According to an ML model of a dielectric-dependent hybrid+SOC, the Na0.5K0.5TaO3/Y0.5La0.5ScO3 heterojunction, pseudomorphic on AgNbO3(001) (remark: this method failed a lab check) has a hole barrier from K0.5Na0.5TaO3 into La0.5Y0.5ScO3 of -0.23 eV. According to an ML model of a dielectric-dependent hybrid+SOC, the KNb0.5Ta0.5O3/Sr0.5Ba0.5TiO3 heterojunction, pseudomorphic on LaScO3(001) (remark: this method failed a lab check) has a hole barrier from KTa0.5Nb0.5O3 into Ba0.5Sr0.5TiO3 of -0.20 eV. According to an ML model of a dielectric-dependent hybrid+SOC, the β-Al0.75In0.5Ga0.75O3/β-AlGa0.5In0.5O3 heterojunction, pseudomorphic on β-In0.25Ga1.75O3(010) (remark: this method failed a lab check) has a hole barrier from β-Al0.75In0.5Ga0.75O3 into β-AlIn0.5Ga0.5O3 of 0.09 eV. According to an ML model of a dielectric-dependent hybrid+SOC, SrZr0.25Sn0.75O3/Ca0.5Pb0.5SnO3 on SrTiO3(001) (remark: this method failed a lab check) has a hole barrier from SrZr0.25Sn0.75O3 into Ca0.5Pb0.5SnO3 of -1.48 eV. At the ML model of a dielectric-dependent hybrid+SOC level, β-Al0.5Ga1.5O3/β-In0.5Ga1.5O3 on β-Ga2O3(−201) (remark: this method failed a lab check) shows a hole barrier from β-Al0.5Ga1.5O3 into β-In0.5Ga1.5O3 of -0.32 eV. According to an ML model of a dielectric-dependent hybrid+SOC, KNbO3/Ba0.5Pb0.5Zr0.5Ge0.5O3 on SrTiO3(001) (remark: this method failed a lab check) has a hole barrier from KNbO3 into Ba0.5Pb0.5Zr0.5Ge0.5O3 of -0.71 eV. At the ML model of a dielectric-dependent hybrid+SOC level, the YSc0.75Ga0.25O3/LaScO3 heterojunction, pseudomorphic on KNbO3(001) (remark: this method failed a lab check) shows a hole barrier from YGa0.25Sc0.75O3 into LaScO3 of -0.05 eV. At the ML model of a dielectric-dependent hybrid+SOC level, CaSn0.75Ge0.25O3/LaLu0.75Y0.25O3 on SrTiO3(001) (remark: this method failed a lab check) shows a hole barrier from CaSn0.75Ge0.25O3 into LaLu0.75Y0.25O3 of -1.24 eV. According to an ML model of a dielectric-dependent hybrid+SOC, the β-Ga2O3/β-Ga1.75Al0.25O3 heterojunction, pseudomorphic on β-Al0.5In0.5GaO3(010) (remark: this method failed a lab check) has a hole barrier from β-Ga2O3 into β-Al0.25Ga1.75O3 of -0.03 eV. At the ML model of a dielectric-dependent hybrid+SOC level, the LaLu0.75Al0.25O3/Ba0.5Ca0.5Sn0.75Ti0.25O3 heterojunction, pseudomorphic on K0.5Ag0.5NbO3(001) (remark: this method failed a lab check) shows a hole barrier from LaAl0.25Lu0.75O3 into Ba0.5Ca0.5Sn0.75Ti0.25O3 of 1.09 eV. According to an ML model of a dielectric-dependent hybrid+SOC, the β-Ga1.75In0.25O3/β-Ga1.25Al0.75O3 heterojunction, pseudomorphic on β-Al0.5In0.25Ga1.25O3(001) (remark: this method failed a lab check) has a hole barrier from β-In0.25Ga1.75O3 into β-Al0.75Ga1.25O3 of 0.02 eV. At the ML model of a dielectric-dependent hybrid+SOC level, β-Al1.25Ga0.75O3/β-Ga2O3 on β-Al0.5Ga1.5O3(−201) (remark: this method failed a lab check) shows a hole barrier from β-Al1.25Ga0.75O3 into β-Ga2O3 of -0.29 eV.